Estimated by a model fitted to DFT

## litharge-structured PbO(001) covered by Cu(111)
ML-r2SCAN+rVV10 results
remark: this method failed a lab check: a work of adhesion's change between two substrates
work of separation: 0.77 J/m2

## Fm-3m Rh(111) on C2/c Cu6Sn5(100)
ML-r2SCAN+rVV10 results
work of separation: 3.36 J/m2

## I4/mcm CuAl2(110) on Cmcm ScGe(001)
ML-r2SCAN+rVV10 results
work of separation: 1.89 J/m2

## monoclinic CuAl(001) grown on hexagonal LaCu2(10-10)
ML-r2SCAN+rVV10 results
work of separation: 2.81 J/m2

## cubic CdF2(111) grown on orthorhombic Ca3VN3(001)
ML-r2SCAN+rVV10 results
work of separation: 2 J/m2

## monoclinic ZrTe3(001) grown on orthorhombic PbZrO3(001)
ML-r2SCAN+rVV10 results
remark: this method failed a lab check: work of separation
work of separation: 0.51 J/m2

## tetragonal CuAl2(110) grown on cubic NbO(100)
ML-r2SCAN+rVV10 results
work of separation: 3.05 J/m2

## fcc Pt(111) grown on cubic TiPtGe(100)
ML-r2SCAN+rVV10 results
remark: this method failed a lab check: work of separation
work of separation: 4.01 J/m2